Rough figures, taken from calculations and perturbed at random

crystal, symmetry, system, theory, remark, result
GeO2, P42/mnm, "Sn migration by the interstitial mechanism, rutile, charge +4", approximate DFT (r2SCAN), -, migration energy along [0 1 0] 1.98 eV
W, #229, "Vac(W)-mediated Ru(W) diffusion, bcc", approximate DFT (r2SCAN), -, ΔEm for 3D migration 1.89 eV
BN, #216, "diffusion of interstitial Fe, zinc-blende, q = +2", approximate DFT (r2SCAN), At the highest saddle the closed shell isn't the lowest electronic state, ΔEm for 3D migration 3.93 eV
CSi, #216, "diffusion of interstitial Zr, 3C, q = +2", approximate hybrid DFT (HSE06), "If the spin changes on the way, to 2 unpaired electrons, the barrier in r2SCAN could be as low as 1.84 eV", ΔEm for 3D migration 2.23 eV
gallium antimonide GaSb, #216, "diffusion of interstitial Au, zinc-blende, q = +1", approximate DFT (r2SCAN), -, ΔEm for 3D migration 0.37 eV
lithium tantalum oxide LiTaO3, #161, "diffusion of interstitial Pt, rhombohedral, q = 0", approximate DFT (r2SCAN), -, migration energy along [2 1 1] 1.06 eV
O2Si, #154, "diffusion of interstitial P, α-quartz, q = +1", approximate DFT (r2SCAN), "The lowest form's or the saddle's largest moves, in the smaller cell and then in HSE06, add up to over 0.8 Å, so HSE06's value is less sure", migration energy along [0 0 1] 0.97 eV
hafnium oxide HfO2, #29, "Vac(Hf)-mediated In(Hf) diffusion, polar orthorhombic, q = -5", approximate hybrid DFT (HSE06), "The guest and the vacancy have formal charges of one sign, so they may repel, and be kept together only by the definition; The r2SCAN search in 96 sites also met a path whose top is at only about 2.2 eV", E_mig within the (0 1 0) plane 2.69 eV